Within ML-r2SCAN with HSE06 band edges, ZrMo2 on GaN(10-10) (remark: this method failed a lab check) is found to have a p-SBH of 2.37 eV.

Within ML-r2SCAN with HSE06 band edges, VNi3 on AlGaN2(000-1) (remark: this method failed a lab check) is found to have a p-SBH of 2.32 eV.

Within ML-r2SCAN with HSE06 band edges, ScNi2Ga on Si(001), with segregated Ga (remark: this method failed a lab check) is found to have a p-SBH of 0.83 eV.

RhPb2 on Si(111) was studied in ML-r2SCAN with HSE06 band edges (remark: this method failed a lab check), where its p-SBH equals 0.46 eV.

TiAl2 on Si(001), with Ir segregation was studied in ML-r2SCAN with HSE06 band edges (remark: this method failed a lab check), where its p-SBH equals 0.72 eV.

HfRh3 on Si(111), with B segregation was studied in ML-r2SCAN with HSE06 band edges (remark: this method failed a lab check), where its p-SBH equals 0.40 eV.

Within ML-r2SCAN with HSE06 band edges, RuSb on AlGaAs2(110) (remark: this method failed a lab check) is found to have a p-SBH of 0.76 eV.

Within ML-r2SCAN with HSE06 band edges, VH2 on AlGaSb2(110) (remark: this method failed a lab check) is found to have a p-SBH of 0.50 eV.

Within ML-r2SCAN with HSE06 band edges, Ca3Au on AlN(10-10) (remark: this method failed a lab check) is found to have a p-SBH of 3.03 eV.

Within ML-r2SCAN with HSE06 band edges, YIr2 on AlN(000-1) (remark: this method failed a lab check) is found to have a p-SBH of 3.60 eV.

TiAl3 on GaSb(110) was studied in ML-r2SCAN with HSE06 band edges (remark: this method failed a lab check), where its p-SBH equals 0.25 eV.

Within ML-r2SCAN with HSE06 band edges, TiIr on AlGaSb2(001) (remark: this method failed a lab check) is found to have a p-SBH of 0.40 eV.

Within ML-r2SCAN with HSE06 band edges, AuCu on O-terminated diamond(001) (remark: this method failed a lab check) is found to have a p-SBH of 2.28 eV.

PtBi on AlGaN2(0001) was studied in ML-r2SCAN with HSE06 band edges (remark: this method failed a lab check), where its p-SBH equals 2.55 eV.

Within ML-r2SCAN with HSE06 band edges, Ti2AlN on α-Ga2O3(0001) (remark: this method failed a lab check) is found to have a p-SBH of 4.79 eV.

PdSn on β-Ga2O3(001) was studied in ML-r2SCAN with HSE06 band edges (remark: this method failed a lab check), where its p-SBH equals 3.20 eV.